Machine-learning estimates, not calculations

| Compound | Symmetry | Case | Functional | Remark | Result |
|---|---|---|---|---|---|
| LiTaO3 | - | Si_i(0), rhombohedral | ML-estimated HSE06 | - | migration barrier 1.11 eV |
| β-Si3N4 | - | nearest-neighbour configuration of a single La atom replacing Si and interstitial Li | ML-HSE06 | shallow levels aren't counted | ε(+1/0) − E_V 0.73 eV |
| zinc-blende GaAs | F-43m | Ca_Ga-Ga_As pair | ML-predicted HSE06 | - | binding energy of the complex formed via Ca_Ga(-1) + Ga_As(-1) → Ca_Ga–Ga_As(-2) -0.28 eV |
| zinc-blende GaP | F-43m | substitutional magnesium on the gallium sublattice paired with oxygen replacing a phosphorus atom | ML-predicted HSE06 | shallow levels aren't counted | (0/-1) level measured from the valence band maximum 1.83 eV |